Machine-learning estimates, not calculations

compound, functional, remark, work of separation [J/m2]
NiSi (210) covered by RuAl (110), surrogate r2SCAN+rVV10, "this method has passed no lab check, and failed one on pairs that react", 3.7
Pm-3m TbMg(110) on Cmcm HfGe2(010), surrogate r2SCAN+rVV10, -, 2.4
orthorhombic Ti6Ge5 (010)/cubic Laves phase ZrW2 (110) interface, surrogate r2SCAN+rVV10, -, 4.9
orthorhombic ScSi (010)/rhombohedral CdCN2 (11-20) interface, surrogate r2SCAN+rVV10, this method failed a lab check: work of separation, 1.7